Read every value below as a machine-learned estimate of what the stated method would give, not as a calculation or measurement. Some random noise has been added.

The predicted binding energy for neutral defects (positive means attraction) for a vacancy of N next to Sr on B's site in BN (F-43m), using ML-predicted HSE06, is 9.2 eV.
Q: What is the ML-predicted HSE06 complex binding energy (neutral defects, > 0 is attractive) for the S_As-P_As complex in AlAs? A: 0.7 eV.
For reference, the ML-predicted HSE06 binding energy E_b (positive means attraction) for neutral defects for a complex of Sc in an interstitial position and Zr in an interstitial position in TeZn (F-43m) is 0.6 eV.
The ML-predicted HSE06 result for the complex binding energy (sum of the two neutral formation energies minus that of the neutral pair) of one Cr atom adsorbed on the sheet immediately neighbouring an added F atom on top of the layer in 1L MoS2 is 4.30 eV.
Checked the ML-predicted HSE06 pairing energy (positive means attraction) for neutral defects for substitutional Y on the La site adjacent to Nb in an interstitial position (Y_{La}–Nbᵢ) in rhombohedral perovskite AlLaO₃ and got 2.3 eV.
ML-predicted HSE06 | interstitial Al next to interstitial Cr in MgO (Fm-3m) | binding energy (positive if they attract) (between neutral defects) | about 3.45 eV
With the ML-predicted HSE06 functional, the E_b for neutral pair from neutral constituents (positive means attraction) for a Be substitutional on Al neighboring Na at an interstitial site in aluminum nitride works out to 5.3 eV.
System: interstitial platinum paired with antimony replacing oxygen in alpha-quartz SiO2; functional: ML-predicted HSE06; E_bind for neutral defects (energy released on pairing): about 5.06 eV.
The ML-predicted HSE06 result for the complex binding energy (neutral pair from neutral constituents, energy released on pairing) of a zirconium interstitial defect next to a cadmium monovacancy (Zrᵢ–V_Cd) in zinc-blende cadmium telluride is 4.0 eV.
Next is a palladium–aluminum defect pair ($\mathrm{Pd_{i}}$–$\mathrm{Al_{Ce}}$) in fluorite ceria, where ML-predicted HSE06 puts the complex binding energy (neutral pair from neutral constituents, energy released on pairing) at 3.42 eV.
The short answer is that the ML-predicted HSE06 binding energy (neutral pair from neutral constituents, positive means attraction) for Al on Ga's site next to interstitial Fe in CuAu-I ordered InGaAs2 (P-4m2, an ordered alloy) is about 0.5 eV.
What does ML-predicted HSE06 give for the binding energy (positive if they attract) (between neutral defects) of the C_O-Bi_Ga complex in beta-Ga2O3? 2.35 eV.
For the Cr–Pd complex (Cr_i–Pd_i) in 3C-gallium phosphide, the ML-predicted HSE06 pair binding energy (neutral defects, energy released on pairing) is 1.4 eV.
System: interstitial Mn next to interstitial vanadium in CuAu-I ordered InGaAs2 (P-4m2, an ordered alloy); functional: ML-predicted HSE06; E_b for neutral pair from neutral constituents (positive if bound): 2.92 eV.
According to ML-predicted HSE06, the binding energy (positive if they attract) (between neutral defects) for the As_Se-O_Se associate in SeZn equals about 0.2 eV.
Based on ML-predicted HSE06, the binding energy (positive if they attract) (between neutral defects) for a tin–titanium defect pair (Sn_Y–Tiᵢ) in cubic Y₂O₃ is estimated at 2.4 eV.
